# Properties predicted by machine learning for known or invented materials (not first-principles results)

| Crystal | Functional | Remark | Work of interfacial separation [J m⁻²] |
|---|---|---|---|
| arsenic pentoxide (110) (P2_12_12_1) on top of zirconium(0001) (P6_3/mmc) | ML-r²SCAN+rVV10 | this method failed a lab check | 5.55 |